A fitted model's guesses for real and hypothetical materials (not simulated directly)

Crystal  Space group  Functional  Plasma frequency [eV]
Be3VSiMo  P1  ML-r²SCAN  2.58
TmPtGa4  Cmcm  ML-r²SCAN  4.69